Output of a DFT surrogate for known or invented materials

the Ba1 Cu9 Rh4 (1 1 0) surface (No. 140) was studied in ML-r2SCAN, where its E_surf equals 1.54 J m⁻².
the Co1 Mo5 Ti6 (2 0 1) surface (No. 65) was studied in ML-r2SCAN, where its E_surf equals 2.44 J m⁻².